Machine-learning estimates.

We ran ML-r²SCAN on the (1 0 0) facet of lithium gadolinium fluoride LiGd3F10 (space group Fm-3m, #225) (from the bulk band edges) and found that its ionization potential (IP) is 8.62 eV.

When the (1 -1 1) facet of Ni-Zn compound Ni4Zn (space group P-1, #2) is calculated with ML-RPBE, the workfunction is 4.68 eV.

When ZrH on diamond(001) is calculated with ML-r²SCAN with HSE06 band edges (remark: this method failed a lab check), the φ_Bn is 4.09 eV.

We ran ML-r²SCAN on Er2GeTe (space group I4/mcm, #140) and found that its shear modulus G is 44.4 GPa.

When glassy Si0.64Mg0.23Al0.13O1.705 is calculated with ML-r²SCAN+rVV10 (remark: a learned potential made the glass), the mass per unit volume is 2.54 g cm⁻³.

We ran ML-r²SCAN+rVV10 on the praseodymium hafnium titanium oxide Pr2HfTi4O15 (space group P-1, #2) (remark: 4f levels left out) and found that its estimated energy gap is 2.67 eV.

We ran ML-r²SCAN on glassy Ta0.46Y0.34Si0.2O2.06 (remark: a learned potential made the glass) and found that its estimated bandgap energy with band tails included is 3.95 eV.

We ran ML-r²SCAN on the lutetium tin nitride Lu3Sn6N11 (space group P4bm, #100) and found that its shear modulus G is 76 GPa.